monolayer PtTe2 contacted by Pt(111) / ML-r2SCAN+rVV10 / energy per unit area to separate the interface into unrelaxed slabs: 1.79 J m-2
junction between KTaO3 and LaAl0.75Y0.25O3 grown on SrSnO3(001) / an ML model of a dielectric-dependent hybrid + SOC (remark: this method failed a lab check) / valence-band offset (KTaO3 minus LaAl0.75Y0.25O3): -0.01 eV
C4NbTi4 (C2/m) / ML-DFT (r2SCAN) / K_0: 221 GPa
a-HfZrMgSrOxNy (Hf:Zr:Mg:Sr = 46:34:12:8, O:N = 89:11) / ML-DFT (r2SCAN) (remark: a learned potential made the glass) / static dielectric constant: 20.4
Bi4Ti3O12 (Pc), interstitial H / ML-hybrid DFT (HSE06) (remark: further charges may be stable) / (+1/0) charge transition level above the VBM: 3.16 eV
O3SSc (Pnma), oxygen vacancy migration, ion charge: -2, path: the easiest / ML-HSE06 on a learned potential's paths / migration energy: 0.64 eV
amorphous P37Sb22Se41 / ML-r2SCAN+rVV10 (remark: a learned potential made the glass) / Young's modulus (Y): 21.1 GPa
CaCl6KMo (P-31c) / ML-r2SCAN+rVV10 / formation energy from the elements: -2.01 eV per atom
Al3Zr gate electrode on a-Al2O3 / ML-DFT (r2SCAN) (remark: a learned potential made the glass) / work per unit area to separate the interface without relaxation: 1.51 J m-2
Zn3Ti gate electrode on a-SiO2 / ML-DFT (r2SCAN) (remark: a learned potential made the glass) / work per unit area to separate the interface without relaxation: 0.45 J m-2
Bi2Na3PuS6 (C2/m) / ML-DFT (r2SCAN) / electron effective mass: 17.0 m_0
BaO9S3Sr2 (Cmce), 300 K / ML-DFT (r2SCAN) / isotopically pure lattice thermal conductivity: 1.30 W/(m K)
Ag2PbS3 (Cmc2_1), neutral silver vacancy (V_Ag), Ag-rich / ML-DFT (r2SCAN) / defect formation energy: 0.83 eV
CdI4Sr (Cmcm), (1 1 0) face / ML-DFT (r2SCAN) / γ_surf: 0.10 J m-2
Co(0001) on TiO2(101) (anatase structure) / ML-r2SCAN+rVV10 with HSE06 band edges / E_c − E_F at the interface: 0.18 eV
CdFe4O12V2 (P1) / ML-r2SCAN+U / shear modulus of elasticity: 41.6 GPa